Estimates from a network trained on simulations for materials that may not exist

ML-HSE06 hybrid DFT gives CsRhSBr2F4 (space group P4/mmm) an electronic dielectric constant of 3.11.